Estimates, from a fitted model

For each compound: ML-estimated thermal conductivity [W m⁻¹ K⁻¹]; ML-estimated incompressibility [GPa]; ML-estimated enthalpy of formation [eV per atom]; ML-estimated melting temperature T_m [K]
PtTe3 = 11.9 57 -0.27 1227
Tl3SbSe3 = 0.318 19.2 -0.35 624
BeNi2S2 = 12.9 110 -0.58 1246
SnS5 = 2.16 14.9 -0.22 579
Ag5GeP3 = 2.67 76 -0.03 961
Hf0.22Zr0.78 = 18.8 94 -0.06 1893
AgAlSeO = 1.08 69 -1.45 1344
BiC6O2BrF4 (Pna21, no. 33) = 1.24 11.0 -0.83 555